Estimates for ideal, clean interfaces

P63/mmc Co(0001) on Fm-3m Cs2SnCl6(111) / ML-estimated r²SCAN+rVV10 (remark: this method failed a lab check: work of separation) / work of separation per unit area: 0.83 J m⁻²
film of SnSe(100) [Pnma] on AgI(111)B / ML-estimated r²SCAN+rVV10 / work of separation per unit area: 0.35 J m⁻²
film of TaIr₃(110) on SrHfO₃(010) / ML-estimated r²SCAN+rVV10 (remark: this method failed a lab check: work of separation) / work of separation per unit area: 2.61 J m⁻²
film of NbRu(111) on ZrTe₅(010) / ML-estimated r²SCAN+rVV10 / work of separation per unit area: 2.06 J m⁻²
film of Nb₃Sn(100) on CaWO₄(001) / ML-estimated r²SCAN+rVV10 (remark: this method failed a lab check: work of separation) / work of separation per unit area: 1.73 J m⁻²
film of Pd₄Se(001) on MgIn₂S₄(100) / ML-estimated r²SCAN+rVV10 (remark: this method failed a lab check: work of separation) / work of separation per unit area: 2.12 J m⁻²
film of TiSb₂(110) on MoP(0001) / ML-estimated r²SCAN+rVV10 / work of separation per unit area: 3.77 J m⁻²
Pm-3n Nb3Pt(111) on Fm-3m ZrO2(111) / ML-estimated r²SCAN+rVV10 (remark: this method failed a lab check: work of separation) / work of separation per unit area: 2.15 J m⁻²
film of TiAlN₂(001) [rock salt (100)] on AlP(110) / ML-estimated r²SCAN+rVV10 (remark: this method failed a lab check: work of separation) / work of separation per unit area: 1.13 J m⁻²
Pm-3m CsAu(110) on F-43m BeS(110) / ML-estimated r²SCAN+rVV10 / work of separation per unit area: 0.49 J m⁻²
Pm-3m SrTiO3(110) on Cmcm DyCl3(010) / ML-estimated r²SCAN+rVV10 / work of separation per unit area: 0.4 J m⁻²
film of FeNi₃(100) on Ti₃O(101̄0) / ML-estimated r²SCAN+rVV10 / work of separation per unit area: 4.72 J m⁻²